Wherever a method is named below, the value is a machine-learned estimate of what it would give, not a calculation or measurement. Some random noise has been added.

Estimated relaxed work of separation (cost per unit area of detaching the film, with the impurity on the more favourable face) for the Au(111)/NbC(110) (rock salt structure) stack with a sheet density of 1.3e15 S atoms per cm² between the layers (remark: this method has passed no lab check, and failed one on pairs that react) (surrogate r2SCAN+rVV10): 0.71 J/m².
For interstitial Cu attached to the vacancy-centred As2V cluster in Si (Fd-3m) (remark: all defects neutral), we find the surrogate HSE06 incremental interstitial binding energy to be 3.7 eV.
System: an extra C atom between lattice sites sitting between the Gd5Si3 (relaxed from COD 1533596) film and the Ge(111) surface (remark: an idealized interface); functional: surrogate r2SCAN; segregation energy (dopant energy at the best interface site minus that inside the semiconductor): about -3.5 eV.
Entry for RuAl(110)/fluorite-type CaF2(110) with S at a dose of 3.6e14 cm^-2 between film and substrate (remark: not checked against measurements): surrogate r2SCAN separation energy per unit area (after relaxation, impurity kept on the side that minimizes the energy) = 0.0 J/m2.
In the case of NiAl(110) on TiO2-ended SrTiO3(001) (cubic perovskite structure) with 6.6 atoms of S per square nanometre where the two meet (remark: not checked against measurements), the film-substrate work of separation (including relaxation, with the impurity remaining on the surface where it is more stable) from surrogate r2SCAN is about 0.2 J/m2.
Surrogate r2SCAN predicts the dopant segregation energy for the Pd_i defect at the boundary between SiGe(001) and a film of ScPt (remark: an idealized interface) to be -1.6 eV.
With exchange and correlation described by surrogate HSE06, the neutral-interstitial binding energy for a vacancy whose nearest neighbours include four Bi in Si (Fd-3m) after capturing F at an interstitial site is 0.18 eV.
The table lists the surrogate r2SCAN relaxed separation work for Zr(0001) deposited over 6.7e14 Ti atoms per square centimetre on Hf-ended aluminium diboride-type HfB2(0001) (remark: not checked against measurements) as 4.1 J/m2.
In the surrogate r2SCAN+rVV10 description of the TiN(001)/Ti-ended Ti2AlC(0001) (211 MAX structure) stack with S at 0.23 monolayer coverage between the layers (remark: this method has passed no lab check, and failed one on pairs that react), the relaxed adhesion energy (work per area to split the interface, minimized over which surface keeps the impurity) is about 1.02 J/m2.
Modelling Pt(001) deposited over 1.1e15 S atoms per square centimetre on Re-ended rhenium diboride-type ReB2(0001) (remark: this method has passed no lab check, and failed one on pairs that react) with surrogate r2SCAN+rVV10, one finds that the work of separation (relaxed separated slabs minus the joined interface, per unit area, with the impurity on its preferred side) is about 1.0 J/m².
Using surrogate HSE06, we find that the pair stabilization energy (energy saved by combining two neutral defects into a neutral complex) for a single C atom replacing Ti adjacent to W on the Ti sublattice in tetragonal SrTiO3 is about 0.7 eV.
The short answer is that the surrogate HSE06 pair binding strength (energy by which the neutral pair lies below its separate neutral constituents) for one As atom in place of a host Ge atom in the first coordination shell of substitutional Ta on the Ge site in SiGe is about 0.6 eV.
The surrogate r2SCAN prediction for the interfacial segregation energy of an extra Ti atom between lattice sites at the plane of contact between Zr5Ge3 and SiGe(110) (remark: an idealized interface) is about -1.8 eV.
The value we adopt for the surrogate HSE06 pairing energy (isolated neutral defects minus neutral pair, positive if bound) of a defect pair in SiO2 with Fe at an interstitial site next to interstitial Nb is about 2.53 eV.
For an extra Ti atom between lattice sites trapped by a vacant site bordered by three Be in substitutional positions in germanium (remark: all defects neutral), surrogate HSE06 gives the interstitial-to-cluster binding energy as 2.2 eV.
In the case of Sn(100) on rhombohedral trifluoride-type AlF3(01-12) with S at 6.2 atoms per nm² where the two meet (remark: this method failed a lab check: a work of adhesion's change between two substrates), the relaxed interfacial work of separation from surrogate r2SCAN+rVV10 is 0.4 J/m².
